Estimates, from a fitted model

# ML-estimated a-axis length [Å]
Cd₂Ge₂Rh [#139]: 5.446
CoF₆NaZn [#136]: 5.481
NdNi₀.₀₆BiPd₀.₉₄ [#216]: 6.88
Ba₀.₂₂Sr₀.₇₈MoO₄ [#88]: 5.462
B₂Rh₇Tm₃ [#194]: 4.190
Ca2NCl [R-3m]: 3.633
KI₀.₉₈Br₀.₀₂ [#225]: 7.34
AuEu₂Mg [#225]: 7.13
Bi₂S₂Se [#166]: 4.073
KS₅ [#191]: 10.39
Ba₂Ca₂Fe₂O [#139]: 6.85
CuH₃N₀.₉₂O₀.₀₈Cl [#199]: 8.61
La3FeInSe7 [P63]: 10.91
CoIr₂O₉Sr₃ [#194]: 5.083
La₀.₂₂Gd₀.₇₈ [#166]: 4.614
As₂₀Ba₄Cu₃ [#223]: 10.84